# ML estimates for real and hypothetical materials (not simulated directly)

compound; method; remark; work of separation W_sep [J/m²]
Pnma TiSi(001) on Fm-3m LaP(100); ML-r2SCAN+rVV10; this method failed a lab check; 1.48
cubic SrO (100)/orthorhombic ZnGeN2 (010) interface; ML-r2SCAN+rVV10; this method failed a lab check; 1.29
anosovite-type Ta3N5 (110)/monoclinic La2SiO5 (100) interface; ML-r2SCAN+rVV10; this method failed a lab check; 1.49
cubic TiNiSn (110)/cubic BaS (100) interface, lattice match 2; ML-r2SCAN+rVV10; this method failed a lab check; 1.03
3C-Ag (100)/NaCl-type LiI (111) interface; ML-r2SCAN+rVV10; this method failed a lab check; 0.48
tetragonal Sn (110)/bcc Cr (100) interface; ML-r2SCAN+rVV10; this method failed a lab check; 2.33
Fm-3m LaBi(100) on R3c LiNbO3(11-20); ML-r2SCAN+rVV10; this method failed a lab check; 0.95
B1 MgO (100)/cubic YZn (111) interface; ML-r2SCAN+rVV10; this method failed a lab check; 1.06
P4/mbm Hf3Si2(100) on F-43m CuI(110); ML-r2SCAN+rVV10; this method failed a lab check; 1.86
P-3m1 Ta2C(0001) on P2/c ScTaO4(110); ML-r2SCAN+rVV10; this method failed a lab check; 2.05
tetragonal Nb4O5 (100)/cubic ZrOS (110) interface; ML-r2SCAN+rVV10; this method failed a lab check; 2.32
tetragonal Sn (101)/NaCl-type KH (100) interface, lattice match 2; ML-r2SCAN+rVV10; this method failed a lab check; 0.43